Rough figures, taken from calculations and perturbed at random.

Estimated E(impurity at interface) − E(impurity in bulk Si) for N in place of Ge or Si at the interface of Si on Si0.75Ge0.25(001) (1.66×10¹⁴ per cm²) (remark: another sort of site lies lower; the alloy is an ordered stand-in; a nearly equal site gives another shift) (approximate HSE06): about -0.14 eV.
Question: For S in place of N at the interface of In0.25Ga0.75N on GaN(0001) (0.95×10¹⁴ per cm²), what is the segregation energy from bulk In0.25Ga0.75N in approximate r2SCAN? Answer: about -0.2 eV.
For arsenic substituted for germanium or silicon at the interface of Si0.75Ge0.25 grown on Si(110) (1.19×10¹⁴ per cm²) (remark: the alloy is an ordered stand-in), the approximate HSE06 E(impurity at interface) − E(impurity in bulk Si) is about -0.1 eV.
Estimated E(impurity at interface) − E(impurity in bulk Si) for aluminum substituted for germanium or silicon at the interface of Ge grown on Si(110) (0.8×10¹⁴ per cm²) (approximate r2SCAN): -0.48 eV.
For a substitutional Si impurity (Al or Ga site) at the AlN/GaN(0001) interface (0.71×10¹⁴ per cm²), the segregation energy from bulk AlN at the approximate r2SCAN level of theory is -0.17 eV.
Estimated E(impurity at interface) − E(impurity in bulk Si) for lead substituted for germanium or silicon at the interface of Si0.5Ge0.5 grown on Si(111) (0.65×10¹⁴ per cm²) (remark: the alloy is an ordered stand-in) (approximate r2SCAN): 0.00 eV.
